Surrogate-model predictions for real and hypothetical materials (not calculations):

ML-r²SCAN+rVV10 predicts that amorphous Hf–W–Ge–Ti–O (15.3 at.% Hf, 9.9 at.% W, 2.7 at.% Ge, 2.1 at.% Ti and 70 at.% O) (remark: a learned potential made the glass) has an average cation coordination number of 5.6.
ML-r²SCAN+rVV10 predicts that amorphous In68Zn22W10 oxide (remark: a learned potential made the glass) has an average cation coordination number of 5.4.
ML-r²SCAN+rVV10 gives amorphous Ti–Ta–La–O (21.4 at.% Ti, 6.9 at.% Ta, 4.6 at.% La and 67.1 at.% O) (remark: a learned potential made the glass) an average cation coordination number of 6.0.
ML-r²SCAN+rVV10 gives amorphous Hf–Ti–Ta–O (15 at.% Hf, 12.7 at.% Ti, 4.9 at.% Ta and 67.5 at.% O) (remark: a learned potential made the glass) an average cation coordination number of 6.0.
ML-r²SCAN+rVV10 gives amorphous Ta–Sr–O–N (21.3 at.% Ta, 17.4 at.% Sr, 42.9 at.% O and 18.4 at.% N) (remark: a learned potential made the glass) an average cation coordination number of 5.8.
ML-r²SCAN+rVV10 gives amorphous Al–Zr–Y–Si–O (21.1 at.% Al, 9 at.% Zr, 4.9 at.% Y, 2.6 at.% Si and 62.3 at.% O) (remark: a learned potential made the glass) an average cation coordination number of 5.2.
ML-r²SCAN+rVV10 gives amorphous Zr–Ti–Al–O (15.3 at.% Zr, 11.4 at.% Ti, 8 at.% Al and 65.3 at.% O) (remark: a learned potential made the glass) an average cation coordination number of 5.8.
ML-r²SCAN+rVV10 predicts that amorphous Ti₂₁Zr₆.₃Hf₆O₆₆.₇ (remark: a learned potential made the glass) has an average cation coordination number of 6.0.
ML-r²SCAN+rVV10 predicts that amorphous Al52Zr37Hf11 oxide (remark: a learned potential made the glass) has an average cation coordination number of 5.5.
ML-r²SCAN+rVV10 predicts that amorphous P–Sc–O (21.6 at.% P, 9.7 at.% Sc and 68.7 at.% O) (remark: a learned potential made the glass) has an average cation coordination number of 4.5.
ML-r²SCAN+rVV10 predicts that amorphous Si–Ca–O–N (34.5 at.% Si, 4.3 at.% Ca, 37.4 at.% O and 23.9 at.% N) (remark: a learned potential made the glass) has an average cation coordination number of 4.2.
ML-r²SCAN+rVV10 predicts that amorphous Co73Hf19Ti8 oxide (remark: a learned potential made the glass) has an average cation coordination number of 5.2.
ML-r²SCAN+rVV10 gives amorphous Nb–Si–Ti–O (17.1 at.% Nb, 11.6 at.% Si, 1.8 at.% Ti and 69.5 at.% O) (remark: a learned potential made the glass) an average cation coordination number of 4.8.
ML-r²SCAN+rVV10 predicts that amorphous Sn–Te–Zn–Ga–O (24.8 at.% Sn, 5.2 at.% Te, 2.4 at.% Zn, 2.1 at.% Ga and 65.5 at.% O) (remark: a learned potential made the glass) has an average cation coordination number of 5.5.
ML-r²SCAN+rVV10 predicts that amorphous C56Al31Y13 oxide (remark: a learned potential made the glass) has an average cation coordination number of 4.2.
ML-r²SCAN+rVV10 predicts that amorphous Ca44S35Ni21 oxynitride with 22% N (remark: a learned potential made the glass) has an average cation coordination number of 5.1.
ML-r²SCAN+rVV10 gives amorphous Hf53Ni27Al20 oxide (remark: a learned potential made the glass) an average cation coordination number of 5.7.
ML-r²SCAN+rVV10 predicts that amorphous La–Ba–Nb–O (18.4 at.% La, 10.3 at.% Ba, 9.6 at.% Nb and 61.8 at.% O) (remark: a learned potential made the glass) has an average cation coordination number of 6.4.
ML-r²SCAN+rVV10 predicts that amorphous Si–Sr–B–O–N (24.8 at.% Si, 10.1 at.% Sr, 7.1 at.% B, 33 at.% O and 24.9 at.% N) (remark: a learned potential made the glass) has an average cation coordination number of 4.5.
ML-r²SCAN+rVV10 gives amorphous Mg51Al49 oxynitride with 42% N (remark: a learned potential made the glass) an average cation coordination number of 4.3.
ML-r²SCAN+rVV10 gives amorphous Zr–Hf–Sc–O (14.6 at.% Zr, 11.1 at.% Hf, 9.1 at.% Sc and 65.2 at.% O) (remark: a learned potential made the glass) an average cation coordination number of 6.4.
ML-r²SCAN+rVV10 gives amorphous La81Hf19 oxide (remark: a learned potential made the glass) an average cation coordination number of 6.4.
ML-r²SCAN+rVV10 predicts that amorphous Si₂₈.₆W₃.₅O₆₇.₈ (remark: a learned potential made the glass) has an average cation coordination number of 4.1.
ML-r²SCAN+rVV10 gives amorphous Hf₂₉.₉B₄.₁O₆₆ (remark: a learned potential made the glass) an average cation coordination number of 6.1.